monoclinic O12P4Sc in C2/c / ML-r2SCAN+U shifted to the HSE06 gap / direct optical absorption coefficient α at λ = 589 nm: 5.3 per μm
trigonal Bi2Cl9KRb2 in P321 / ML-r2SCAN shifted to the HSE06 gap + SOC / direct optical absorption coefficient α at λ = 589 nm: 0.0 per μm
trigonal K3V5O14 (potassium pentavanadate) in P-3 / ML-r2SCAN shifted to the HSE06 gap / direct optical absorption coefficient α at λ = 589 nm: 0.0 per μm
tetragonal Cs2Li2SeTe in P4mm / ML-r2SCAN+rVV10 shifted to the HSE06 gap / direct optical absorption coefficient α at λ = 589 nm: 0.0 per μm
trigonal Cl6CsNaPb in P312 / ML-r2SCAN+rVV10 shifted to the HSE06 gap / direct optical absorption coefficient α at λ = 589 nm: 0.0 per μm
cubic CaF3Li in Pm-3m / ML-r2SCAN shifted to the HSE06 gap + SOC / direct optical absorption coefficient α at λ = 589 nm: 0.0 per μm
monoclinic CrMgO8W2 in C2/c / ML-r2SCAN+U shifted to the HSE06 gap / direct optical absorption coefficient α at λ = 589 nm: 5.9 per μm
trigonal BiO6PbV in P-31c / ML-r2SCAN shifted to the HSE06 gap / direct optical absorption coefficient α at λ = 589 nm: 4.1 per μm
monoclinic Cl6InK2Y in P21/c / ML-r2SCAN+rVV10 shifted to the HSE06 gap / direct optical absorption coefficient α at λ = 589 nm: 0.0 per μm
Ca3MgSnTe3S2 in Cc / ML-r2SCAN shifted to the HSE06 gap / direct optical absorption coefficient α at λ = 589 nm: 2.3 per μm
C18H14N4O6Mg in P-1 / ML-r2SCAN+rVV10 shifted to the HSE06 gap / direct optical absorption coefficient α at λ = 589 nm: 0.0 per μm
KH2Br3 in Cmcm / ML-r2SCAN+rVV10 shifted to the HSE06 gap / direct optical absorption coefficient α at λ = 589 nm: 0.0 per μm
orthorhombic CaLiP in Pnma / ML-r2SCAN shifted to the HSE06 gap / direct optical absorption coefficient α at λ = 589 nm: 0.1 per μm
Ba2AlTiSi2O9F in P-1 / ML-r2SCAN shifted to the HSE06 gap / direct optical absorption coefficient α at λ = 589 nm: 0.0 per μm
orthorhombic Cl4Cs2OSe in Cmcm / ML-r2SCAN+rVV10 shifted to the HSE06 gap / direct optical absorption coefficient α at λ = 589 nm: 0.0 per μm
tetragonal Fe7La7Mo7O44Sr7V in P42mc / ML-r2SCAN+U shifted to the HSE06 gap / direct optical absorption coefficient α at λ = 589 nm: 9.3 per μm
tetragonal F4I2KV in P42/m / ML-r2SCAN shifted to the HSE06 gap / direct optical absorption coefficient α at λ = 589 nm: 19.6 per μm
C6H4HgN4S2 in C2/c / ML-r2SCAN shifted to the HSE06 gap + SOC / direct optical absorption coefficient α at λ = 589 nm: 0.0 per μm
CaAlFe6As4O20 in P1 / ML-r2SCAN+U shifted to the HSE06 gap / direct optical absorption coefficient α at λ = 589 nm: 0.1 per μm
rhombohedral Cl6NpSn in R-3 / ML-r2SCAN+rVV10 shifted to the HSE06 gap / direct optical absorption coefficient α at λ = 589 nm: 0.0 per μm
triclinic C19H18B2 in P-1 / ML-r2SCAN+rVV10 shifted to the HSE06 gap / direct optical absorption coefficient α at λ = 589 nm: 0.0 per μm
trigonal Br6LiScSr in P-31c / ML-r2SCAN+rVV10 shifted to the HSE06 gap / direct optical absorption coefficient α at λ = 589 nm: 0.0 per μm
monoclinic O6P2Zr in C2/m / ML-r2SCAN+U shifted to the HSE06 gap / direct optical absorption coefficient α at λ = 589 nm: 0.0 per μm
rhombohedral BaO7Pb2Ti2 in R32 / ML-r2SCAN shifted to the HSE06 gap / direct optical absorption coefficient α at λ = 589 nm: 0.0 per μm
tetragonal Al3Ba5F19 in I4/m / ML-r2SCAN shifted to the HSE06 gap / direct optical absorption coefficient α at λ = 589 nm: 0.0 per μm
K2Cr3O10 in P21/c / ML-r2SCAN shifted to the HSE06 gap / direct optical absorption coefficient α at λ = 589 nm: 0.0 per μm
rhombohedral Al3Cs2F12K in R-3m / ML-r2SCAN shifted to the HSE06 gap / direct optical absorption coefficient α at λ = 589 nm: 0.0 per μm
Y2Mo3O12 in P1 / ML-r2SCAN shifted to the HSE06 gap / direct optical absorption coefficient α at λ = 589 nm: 0.0 per μm
monoclinic InSeI (indium selenoiodide) in P21/c / ML-r2SCAN+rVV10 shifted to the HSE06 gap / direct optical absorption coefficient α at λ = 589 nm: 0.0 per μm
monoclinic F10N2Ta8 in P21/c / ML-r2SCAN+rVV10 shifted to the HSE06 gap / direct optical absorption coefficient α at λ = 589 nm: 15.5 per μm
monoclinic Al9CuMg4O36P9 in P2 / ML-r2SCAN shifted to the HSE06 gap / direct optical absorption coefficient α at λ = 589 nm: 0.1 per μm
monoclinic BBaNO in P21/c / ML-r2SCAN shifted to the HSE06 gap / direct optical absorption coefficient α at λ = 589 nm: 0.0 per μm